Machine-learning estimates for real and hypothetical materials (not first-principles results):

Task: estimate the ML-DFT (r2SCAN) result for non-crystalline 35.1Al2O3·47.3SiO2·17.6Ta2O5 (remark: a learned potential made the glass).
Answer: predicted Eg (with band tails) 3.8 eV

Q: What does ML-hybrid DFT (HSE06) give for non-crystalline Si0.76Sc0.24O1.04N0.56 (remark: a learned potential made the glass)?
A: The predicted Eg (with band tails) is 4.3 eV.

Q: What does ML-DFT (r2SCAN) give for non-crystalline 67Al2O3·24B2O3·9Nb2O5 (remark: a learned potential made the glass)?
A: The predicted Eg (with band tails) is 3.3 eV.

Q: What does ML-hybrid DFT (HSE06) give for non-crystalline Sr0.43Ge0.35Hf0.22O0.92N0.433 (remark: a learned potential made the glass)?
A: The predicted Eg (with band tails) is 3.6 eV.

Q: What does ML-hybrid DFT (HSE06) give for amorphous Si15Ga14Ge12Te42Se17 (remark: a learned potential made the glass)?
A: The predicted bandgap without tail states is 1.7 eV.

Q: What does ML-hybrid DFT (HSE06) give for amorphous Ge78Mg22 oxynitride with 9% N (remark: a learned potential made the glass)?
A: The predicted Eg (with band tails) is 4.0 eV.

Q: What does ML-DFT (r2SCAN) give for non-crystalline Ti0.41Si0.4Ta0.19O1.159N0.624 (remark: a learned potential made the glass)?
A: The predicted Eg (with band tails) is 2.1 eV.

Task: estimate the ML-hybrid DFT (HSE06) result for amorphous La51Sr49 oxide (remark: a learned potential made the glass).
Answer: predicted Eg (with band tails) 4.1 eV

Task: estimate the ML-hybrid DFT (HSE06) result for non-crystalline Ge9Sb26Te44Se21 (remark: a learned potential made the glass).
Answer: predicted bandgap without tail states 1.4 eV

Task: estimate the ML-hybrid DFT (HSE06) result for amorphous As22Ge6Se72 (remark: a learned potential made the glass).
Answer: predicted bandgap without tail states 2.2 eV

Q: What does ML-hybrid DFT (HSE06) give for amorphous Si57Sc43 oxynitride with 7% N (remark: a learned potential made the glass)?
A: The predicted Eg (with band tails) is 4.9 eV.

Task: estimate the ML-DFT (r2SCAN) result for amorphous Ca40Si38La22 oxide (remark: a learned potential made the glass).
Answer: predicted Eg (with band tails) 4.3 eV

Task: estimate the ML-hybrid DFT (HSE06) result for non-crystalline 79.1SiO2·14.5Al2O3·4.7TiO2·1.7La2O3 (remark: a learned potential made the glass).
Answer: predicted Eg (with band tails) 4.9 eV

Q: What does ML-hybrid DFT (HSE06) give for non-crystalline 85.9SiO2·4.7La2O3·5.2TiO2·4.2MgO (remark: a learned potential made the glass)?
A: The predicted Eg (with band tails) is 5.0 eV.

Q: What does ML-DFT (r2SCAN) give for non-crystalline 55.9SiO2·32.4SrO·11.7La2O3 (remark: a learned potential made the glass)?
A: The predicted Eg (with band tails) is 4.4 eV.

Q: What does ML-DFT (r2SCAN) give for non-crystalline Si0.47Al0.42Y0.11O1.136N0.399 (remark: a learned potential made the glass)?
A: The predicted Eg (with band tails) is 3.6 eV.

Q: What does ML-hybrid DFT (HSE06) give for non-crystalline Ga19Al14Te37Se30 (remark: a learned potential made the glass)?
A: The predicted bandgap without tail states is 1.8 eV.

Task: estimate the ML-hybrid DFT (HSE06) result for non-crystalline 82SiO2·18TiO2 (remark: a learned potential made the glass).
Answer: predicted Eg (with band tails) 5.2 eV

Q: What does ML-hybrid DFT (HSE06) give for non-crystalline Si0.66Ti0.34O1.217N0.522 (remark: a learned potential made the glass)?
A: The predicted Eg (with band tails) is 3.0 eV.

Q: What does ML-DFT (r2SCAN) give for non-crystalline Si0.53Al0.36Ta0.11O1.659N0.144 (remark: a learned potential made the glass)?
A: The predicted Eg (with band tails) is 3.4 eV.

Task: estimate the ML-hybrid DFT (HSE06) result for non-crystalline 84.4SiO2·12.1Al2O3·3.5La2O3 (remark: a learned potential made the glass).
Answer: predicted Eg (with band tails) 5.8 eV

Q: What does ML-hybrid DFT (HSE06) give for amorphous As25Ge16Si14Se23S22 (remark: a learned potential made the glass)?
A: The predicted bandgap without tail states is 2.2 eV.

Q: What does ML-r2SCAN+D3 give for non-crystalline Ge16As19Sb3Se62 (remark: a learned potential made the glass)?
A: The predicted bandgap without tail states is 1.8 eV.

Q: What does ML-DFT (r2SCAN) give for non-crystalline 58.5MgO·31.8SiO2·7.2SrO·2.6La2O3 (remark: a learned potential made the glass)?
A: The predicted Eg (with band tails) is 4.1 eV.

Q: What does ML-DFT (r2SCAN) give for amorphous Si70La18Sr12 oxide (remark: a learned potential made the glass)?
A: The predicted Eg (with band tails) is 4.5 eV.

Q: What does ML-hybrid DFT (HSE06) give for amorphous As96Ta4 oxide (remark: a learned potential made the glass)?
A: The predicted Eg (with band tails) is 4.4 eV.

Q: What does ML-r2SCAN+D3 give for amorphous As38S48Se14 (remark: a learned potential made the glass)?
A: The predicted bandgap without tail states is 2.0 eV.

Q: What does ML-hybrid DFT (HSE06) give for non-crystalline Ga0.48Sr0.46Y0.06O0.716N0.369 (remark: a learned potential made the glass)?
A: The predicted Eg (with band tails) is 2.9 eV.

Task: estimate the ML-r2SCAN+D3 result for non-crystalline As10Sb15Te11Se64 (remark: a learned potential made the glass).
Answer: predicted bandgap without tail states 1.2 eV

Q: What does ML-r2SCAN+D3 give for non-crystalline Si5Sb11Te84 (remark: a learned potential made the glass)?
A: The predicted bandgap without tail states is 0.9 eV.

Task: estimate the ML-DFT (r2SCAN) result for non-crystalline Al0.68Si0.28Sr0.04O1.345N0.183 (remark: a learned potential made the glass).
Answer: predicted Eg (with band tails) 3.6 eV

Task: estimate the ML-DFT (r2SCAN) result for non-crystalline Ge0.69Al0.2Y0.11O1.342N0.335 (remark: a learned potential made the glass).
Answer: predicted Eg (with band tails) 3.0 eV